Estimates, from a fitted model

Table. ML-estimated bulk modulus [GPa].
Ca5Co3C8O24, 92
MnGa8RuPd3, 126
La0.8Ce0.2Li1.11As2, 61
EuCuBr3O7, 33.5
SnMn4In, 77
H4BrCl3, 6.2
VHO2, 131
LaO, 129
C4P5, 18.0
BaCl2O2, 28.8
Cr2Cd3Ge3O12, 167
Hf3ZrSi4, 152
Sm1.9Bi0.1Ru2O7, 188
Pt11Pb3O8, 175
NiLi2V2CoO8, 105
Zr0.465Sc0.465Se2, 38.6
BaSrGe2N4, 106
PrTiS3, 81
La1.59Ti0.41O2.28N0.66 [Imma], 134
Mn2V2Hg2MoO14, 75
YbGdO3, 150
Tm2Pt2O7, 217
CeMoO4, 121
Pr0.96Sr0.04, 28.5